Approximate values from a learned model for materials that may not exist (not first-principles results):

Task: estimate the ML-r2SCAN+rVV10 result for TiN (001) in contact with Ti-ended Ti2AlC (0001) (remark: this method failed a lab check).
Answer: work of separation W_sep 2.97 J/m²

Task: estimate the ML-HSE06 with spin-orbit coupling where it matters, over all directions result for Hg4InSc7O16 (mercury indium scandium oxide) (space group R-3m) (carriers: electrons).
Answer: me* 0.48 m₀

Task: estimate the ML-r2SCAN+rVV10 result for amorphous Sn48Zn28Bi14Ni10 oxide (remark: a learned potential made the glass).
Answer: elastic modulus 103 GPa

Task: estimate the ML-r2SCAN+rVV10 result for the (110) surface of SiSe4O4F20 (space group I-4).
Answer: E_surf 0.10 J/m²

Q: What does an ML model of the study of adsorption in HSE06+D4 (starting from r2SCAN's structures) give for the (1-11) surface of Sc2TaN3 (scandium tantalum nitride) (space group P1)?
A: The F adsorption energy (HSE06+D4) is -2.68 eV.

Q: What does ML-HSE06 give for Cu2Zn3S4 (space group Cmm2)?
A: The predicted energy gap is 2.02 eV.

Task: estimate the ML-r2SCAN and HSE06 result for Cu2LuSr2TeO9 (space group P-1).
Answer: optical permittivity ε_opt 4.83

Task: estimate the ML-r2SCAN result for K3CdH5 (potassium cadmium hydride) (space group I4/mcm).
Answer: me* 0.89 m₀

Q: What does ML-r2SCAN give for In3BAs3P (space group C222) (temperature: 300)?
A: The isotopically pure average lattice thermal conductivity at 300 K (r2SCAN, BTE) is 14.4 W m-1 K-1.

Task: estimate the ML-r2SCAN result for HfNi3Sc2 intermetallic (space group P-3m1).
Answer: compression modulus 131 GPa

Task: estimate the ML-r2SCAN+rVV10 with HSE06 band edges result for O on the P site (OP) in Ca6Sb2AsP (space group P2_1/c) (under the most favorable growth conditions for the defect) (remark: further charges may be stable).
Answer: formation energy (EF = Eg/2) 1.39 eV

Task: estimate the ML-r2SCAN result for the (11-21) surface of Ta2NbAlB8 (tantalum niobium aluminum boride) (space group P-62m).
Answer: work function 4.50 eV